| Crystal | Space group | Theory | Free-carrier plasma frequency [eV] |
|---|---|---|---|
| Al3 Au6 Gd1 Sn1 Y1 | No. 166 | ML-DFT (r2SCAN) | 4.7 |